ML estimates for real and hypothetical materials.

Formula, Space group, System, Functional, E_surf [J/m2]
monoclinic Al1 Li1 Mg1 Se3, Cm, (31-3) facet, ML-DFT-r2SCAN, 0.50
tetragonal Cu6 Nb1 O8, I422, (112) facet, ML-DFT-r2SCAN, 0.55
Nb3Co2Zn, P4/mmm, (102) surface, ML-DFT-r2SCAN, 2.35
SrSO4·H2O, C2/c, (001) surface, ML-DFT-r2SCAN, 0.38
triclinic C24H38N8O8, P-1, (111) facet, ML-r²SCAN+rVV10, 0.17
orthorhombic Bi2 La1 Sn2, Cmcm, (021) facet, ML-r²SCAN+rVV10, 0.65
MgZn5, Cmmm, (150) surface, ML-DFT-r2SCAN, 0.74
orthorhombic B3 Fe5 Mn1, C222, (111) facet, ML-DFT-r2SCAN, 2.73